Neural-network predictions for possibly hypothetical materials (not simulated directly).

Compound & Space group & Method & Predicted Eg^dir [eV] \\
\hline
CaBi2RuO6 & C2 & ML-HSE06 & 1.86 \\